Surrogate-model predictions

Formula & Functional & Remark & Interfacial work of separation [J/m²] \\
\hline
trigonal Ta$_2$C (0001)/cubic MgS (100) interface & ML-estimated r2SCAN+rVV10 & this method failed a lab check: work of separation & 1.65 \\